* orthorhombic intermetallic Li<sub>3</sub>Mo<sub>2</sub>Pd<sub>6</sub>Ga (space group Immm): ML-rev-vdW-DF2 formation energy per atom -0.33 eV/atom
* Li2NbV3O8 (space group Pnnm): ML-r²SCAN formation energy per atom -2.65 eV/atom
* orthorhombic Sr<sub>3</sub>Si<sub>4</sub>Ni<sub>2</sub>Pt<sub>2</sub> (space group Immm): ML-r²SCAN formation energy per atom -0.79 eV/atom
* cubic Li<sub>3</sub>Pt<sub>4</sub>H<sub>12</sub> (lithium platinum hydride) (space group Im-3m): ML-r²SCAN formation energy per atom -0.27 eV/atom